Crystal & Functional & Remark & Mass density ρ$_{m}$ [g/cm3] \\
\hline
amorphous As40Te47Ge13 & ML-r2SCAN+rVV10 & a learned potential made the glass & 5.23 \\